aluminum(III) oxide (Al2O3) in R-3c, rhombohedral, aluminum-site magnesium (MgAl) / ML-r²SCAN with HSE06 band edges (remark: further charges may be stable) / transition level above valence band (0/-1) 1.39 eV
ordered Mg0.75Zn0.25Se in I-42m, tetragonal, magnesium self-interstitial (Mg_i) / ML-DD-RSH-CAM (remark: further charges may be stable) / transition level above valence band (0/-1) 4.16 eV